| Crystal | Method | Remark | ε(0) |
|---|---|---|---|
| amorphous ZrO2–Y2O3–HfO2 (70.8 mol% ZrO2, 12.4 mol% Y2O3, 16.9 mol% HfO2) | ML-r2SCAN | a learned potential made the glass | 22.3 |